Estimated by a model fitted to DFT

ML-predicted DFT-HSE06 run on InGaZnO4 (P2/m), pair made of a B dopant on a Zn site and a Ca dopant on an In site, compositionally ordered alloy finished: complex binding energy (positive means attraction) for B_Zn^{+1} + Ca_In^{0} → (B_Zn–Ca_In)^{+1} = 0.42 eV
ML-predicted DFT-HSE06 run on hexagonal BN, pair made of a C dopant on a B site and an In dopant on a B site finished: complex binding energy (positive means attraction) for Fermi level at the valence band maximum = 0.39 eV
ML-estimated DFT-HSE06 run on wurtzite GaN, pair made of a Be dopant on a Ga site and a Re dopant on a Ga site (remark: shallow levels aren't counted) finished: trap level E_t − E_v (+1/0) = 2.06 eV
ML-predicted DFT-HSE06 run on 2H-MoS2 (P63/mmc), As on Mo's site next to interstitial Fe (remark: shallow levels aren't counted) finished: trap level E_t − E_v (+1/0) = 0.95 eV
surrogate DFT-HSE06 run on β-Si3N4 (P63/m), pair made of a Br dopant on a N site and a Li dopant on a Si site (remark: shallow levels aren't counted) finished: trap level E_t − E_v (+1/0) = 1.32 eV
estimated DFT-HSE06 run on monoclinic HfO2 (P21/c), pair made of a Fe dopant on a Hf site and an O self-interstitial (remark: shallow levels aren't counted) finished: acceptor ionization energy (0/-1) = 1.45 eV
ML-estimated DFT-HSE06 run on zinc-blende CdTe (F-43m), vacancy of Cd next to interstitial Ni (remark: shallow levels aren't counted) finished: trap level E_t − E_v (-1/-2) = 1.24 eV
ML-predicted DFT-r2SCAN run on Pt (Fm-3m), Zr migration by the vacancy mechanism, fcc, on Pt's site, paired with a vacancy of Pt finished: migration barrier = 1.53 eV
ML-estimated DFT-HSE06 run on Cu2O (Pn-3m), Co migration by the interstitial mechanism, cuprite, charge +1 finished: migration barrier = 0.58 eV
ML-DFT-HSE06 run on α-Al2O3 (R-3c), Ca on Al's site next to S on O's site finished: complex binding energy (positive means attraction) for Ca_Al^{-1} + S_O^{+2} → (Ca_Al–S_O)^{+1} = 1.78 eV
ML-DFT-HSE06 run on diamond cubic Si, pair made of substitutional Te and a Na interstitial finished: complex binding energy (positive means attraction) for Te_Si^{+1} + Na_i^{+1} → (Te_Si–Na_i)^{+2} = -0.23 eV
surrogate DFT-HSE06 run on zinc blende AlAs (F-43m), pair made of a Ge dopant on an Al site and a Si dopant on an Al site finished: complex binding energy (positive means attraction) for Fermi level at the conduction band minimum = -0.14 eV
ML-DFT-HSE06 run on periclase (MgO), pair made of a Ge dopant on a Mg site and a N dopant on an O site finished: complex binding energy (positive means attraction) for Fermi level in the middle of the gap = 2.36 eV
surrogate DFT-HSE06 run on 3C-SiC, Ru interstitial migration, 4+ charge state finished: migration barrier = 3.67 eV
ML-DFT-HSE06 run on c-In2O3, pair made of an O antisite on the In site and an O self-interstitial finished: complex binding energy (positive means attraction) for O_In^{+1} + O_i^{0} → (O_In–O_i)^{+1} = 1.52 eV
estimated DFT-HSE06 run on rutile SnO2 (P42/mnm), pair made of a C dopant on an O site and a Zn dopant on a Sn site (remark: shallow levels aren't counted) finished: trap level E_t − E_v (+4/+2) = 1.4 eV